Properties predicted by machine learning for known or invented materials:

At the ML-DFT (r2SCAN) level, KTaTe3 (Pnma, no. 62) shows a vibrational free energy (600 K) of -236 meV/atom. According to ML-r2SCAN+rVV10, Ba3AsP (P2_1/c, no. 14) has a vibrational free energy (600 K) of -238 meV/atom. According to ML-DFT (r2SCAN), K(HF)(H2AsO4) (P2_1/c, no. 14) has a vibrational free energy (600 K) of 25 meV/atom. At the ML-r2SCAN+U+rVV10 level, Fe(SH3)2C2O4 (R3m, no. 160) shows a vibrational free energy (600 K) of 84 meV/atom. At the ML-DFT (r2SCAN) level, CrMnIrAl (F-43m, no. 216) shows a vibrational free energy (600 K) of -116 meV/atom. At the ML-DFT (r2SCAN) level, TbPtGa2 (Cmcm) shows a vibrational free energy (600 K) of -192 meV/atom. At the ML-r2SCAN+rVV10 level, NaMgSnPS (R-3, no. 148) shows a vibrational free energy (600 K) of -144 meV/atom. According to ML-r2SCAN+rVV10, ordered Sc2Te2.5S0.5 (C2/m, no. 12) has a vibrational free energy (600 K) of -185 meV/atom. At the ML-r2SCAN+U level, Hf3Zn4SiNi4O16 (Cmc2_1, no. 36) shows a vibrational free energy (600 K) of -47 meV/atom. According to ML-DFT (r2SCAN), Rh3ZrO6 (P2_1/m, no. 11) has a vibrational free energy (600 K) of -29 meV/atom. At the ML-DFT (r2SCAN) level, Ca3Bi3AsP6O24 (P2_1/m, no. 11) shows a vibrational free energy (600 K) of -29 meV/atom. According to ML-DFT (r2SCAN), ordered AmBr0.25Cl0.75O (Pmmm, no. 47) has a vibrational free energy (600 K) of -146 meV/atom. According to ML-DFT (r2SCAN), AgInSiTe4 (I-4, no. 82) has a vibrational free energy (600 K) of -219 meV/atom. According to ML-DFT (r2SCAN), ordered Cs2K0.5Li0.5GdF6 (R-3m, no. 166) has a vibrational free energy (600 K) of -169 meV/atom. At the ML-DFT (r2SCAN) level, Sc2(SO4)3 (R-3, no. 148) shows a vibrational free energy (600 K) of -5 meV/atom. At the ML-DFT (r2SCAN) level, BaAg2SnGe (I4mm, no. 107) shows a vibrational free energy (600 K) of -241 meV/atom. At the ML-r2SCAN+rVV10 level, Sr2HfZnP6W3Se26 (P-1) shows a vibrational free energy (600 K) of -173 meV/atom. At the ML-DFT (r2SCAN) level, Ta2Co2AlSb (I-42d, no. 122) shows a vibrational free energy (600 K) of -117 meV/atom. At the ML-r2SCAN+U level, MnReAsO7 (P-3, no. 147) shows a vibrational free energy (600 K) of -43 meV/atom. At the ML-r2SCAN+rVV10 level, Na2LiI3 (Immm, no. 71) shows a vibrational free energy (600 K) of -237 meV/atom. At the ML-r2SCAN+rVV10 level, AlAsTe3 (P-31m, no. 162) shows a vibrational free energy (600 K) of -211 meV/atom. At the ML-DFT (r2SCAN) level, Ba4Lu2Sb2Se3O9 (Fm-3m, no. 225) shows a vibrational free energy (600 K) of -119 meV/atom. At the ML-DFT (r2SCAN) level, AgHoSe2 (I-42d) shows a vibrational free energy (600 K) of -235 meV/atom. At the ML-DFT (r2SCAN) level, V4Ga23 (P6_3/mmc, no. 194) shows a vibrational free energy (600 K) of -168 meV/atom.